Output of a DFT surrogate for possibly hypothetical materials (not calculations).

* Al3Pt on amorphous ZrO2 with 7 O/nm² between them: ML-r2SCAN meta-GGA (remark: a learned potential made the glass; this method failed a lab check) effective work function 3.56 eV
* IrMo/zirconia: ML-r2SCAN meta-GGA (remark: a learned potential made the glass; this method failed a lab check) effective work function 4.33 eV
* Ir3Ru on amorphous SiO2: ML-r2SCAN meta-GGA (remark: a learned potential made the glass; this method failed a lab check) effective work function 4.73 eV
* crystalline Al₃WN₄/hafnium silicate, with 7 O/nm² at the interface: ML-r2SCAN meta-GGA (remark: a learned potential made the glass; this method failed a lab check) effective work function 4.94 eV
* CoPd/hafnium oxide, with 4.5 O/nm² at the interface: ML-r2SCAN meta-GGA (remark: a learned potential made the glass; this method failed a lab check) effective work function 5.44 eV
* BaHf on amorphous SiO2: ML-r2SCAN meta-GGA (remark: a learned potential made the glass; this method failed a lab check) effective work function 2.79 eV
* crystalline Ta₃CrN₄/hafnium oxide, with 7 O/nm² at the interface: ML-r2SCAN meta-GGA (remark: a learned potential made the glass; this method failed a lab check) effective work function 5.14 eV
* Pt₃Sb/hafnium oxide: ML-r2SCAN meta-GGA (remark: a learned potential made the glass; this method failed a lab check) effective work function 4.88 eV
* crystalline Nb₃Ir/hafnium silicate, with 4.5 O/nm² at the interface: ML-r2SCAN meta-GGA (remark: a learned potential made the glass; this method failed a lab check) effective work function 4.42 eV
* crystalline MoV/hafnium oxide: ML-r2SCAN meta-GGA (remark: a learned potential made the glass; this method failed a lab check) effective work function 3.93 eV
* crystalline SiRe/hafnium silicate: ML-r2SCAN meta-GGA (remark: a learned potential made the glass; this method failed a lab check) effective work function 4.48 eV
* crystalline Tc on amorphous ZrO2: ML-r2SCAN meta-GGA (remark: a learned potential made the glass; this method failed a lab check) effective work function 4.24 eV
* Ru₃Mn/hafnium oxide, with 2 O/nm² at the interface: ML-r2SCAN meta-GGA (remark: a learned potential made the glass; this method failed a lab check) effective work function 4.51 eV
* MnTc/silica: ML-r2SCAN meta-GGA (remark: a learned potential made the glass; this method failed a lab check) effective work function 4.18 eV
* largely disordered CdPt/zirconia: ML-r2SCAN meta-GGA (remark: a learned potential made the glass; this method failed a lab check) effective work function 4.44 eV
* largely disordered Al3Pt on amorphous Al2O3 with 4.5 O/nm² between them: ML-r2SCAN meta-GGA (remark: a learned potential made the glass; this method failed a lab check) effective work function 3.55 eV
* largely disordered AlBe/zirconia: ML-r2SCAN meta-GGA (remark: a learned potential made the glass; this method failed a lab check) effective work function 3.66 eV
* crystalline HfAlC₂/silica: ML-r2SCAN meta-GGA (remark: a learned potential made the glass; this method failed a lab check) effective work function 3.68 eV
* Ta3Bi on amorphous SiO2: ML-r2SCAN meta-GGA (remark: a learned potential made the glass; this method failed a lab check) effective work function 4.24 eV
* Hf3W on amorphous HfO2: ML-r2SCAN meta-GGA (remark: a learned potential made the glass; this method failed a lab check) effective work function 3.49 eV
* Sr₃Rh/zirconia: ML-r2SCAN meta-GGA (remark: a learned potential made the glass; this method failed a lab check) effective work function 3.54 eV
* Zn₃Os/hafnium silicate: ML-r2SCAN meta-GGA (remark: a learned potential made the glass; this method failed a lab check) effective work function 4.04 eV
* largely disordered PtZr on amorphous SiO2: ML-r2SCAN meta-GGA (remark: a learned potential made the glass; this method failed a lab check) effective work function 3.63 eV
* crystalline Ta₃BaC₄/silica: ML-r2SCAN meta-GGA (remark: a learned potential made the glass; this method failed a lab check) effective work function 3.26 eV
* crystalline MoNi on amorphous ZrO2: ML-r2SCAN meta-GGA (remark: a learned potential made the glass; this method failed a lab check) effective work function 4.11 eV
* crystalline AlOsN₂/zirconia: ML-r2SCAN meta-GGA (remark: a learned potential made the glass; this method failed a lab check) effective work function 4.07 eV
* crystalline ZrWC2 on amorphous HfO2 with 2 O/nm² between them: ML-r2SCAN meta-GGA (remark: a learned potential made the glass; this method failed a lab check) effective work function 4.81 eV
* largely disordered MoSn/alumina: ML-r2SCAN meta-GGA (remark: a learned potential made the glass; this method failed a lab check) effective work function 4.32 eV
* crystalline HfCrN₂/hafnium oxide: ML-r2SCAN meta-GGA (remark: a learned potential made the glass; this method failed a lab check) effective work function 3.67 eV
* largely disordered La₃Cr/alumina: ML-r2SCAN meta-GGA (remark: a learned potential made the glass; this method failed a lab check) effective work function 3.28 eV
* AuZr/hafnium silicate: ML-r2SCAN meta-GGA (remark: a learned potential made the glass; this method failed a lab check) effective work function 3.99 eV
* Hf₃Ba/silica: ML-r2SCAN meta-GGA (remark: a learned potential made the glass; this method failed a lab check) effective work function 2.82 eV